a Mn$_{3}$O$_{16}$Sc$_{8}$Zn(110) slab (space group P-4m2, no. 115) was studied in ML-r2SCAN meta-GGA, where its ionization energy equals 4.14 eV.